Properties predicted by machine learning for materials that may not exist (not calculations).

[ML-hybrid DFT (HSE06)] amorphous Si74Al18Sr8 oxide (remark: a learned potential made the glass): estimated bandgap energy with band tails included = 5.76 eV
[ML-r²SCAN+rVV10] RhF3(0001)/ScAl3N4(010) [wurtzite (11-20)] stack (remark: this method failed a lab check): ideal work of separation = 2.91 J m-2
[ML-r²SCAN, quasi-harmonic to first order] tetragonal strontium molybdate (#88): average linear CTE at 300 K (r2SCAN) = 12.0 ppm/°C
[ML-DFT (r2SCAN)] amorphous Al49Si44Ta7 oxynitride with 30% N (remark: a learned potential made the glass): formation energy E_f = -2.37 eV/atom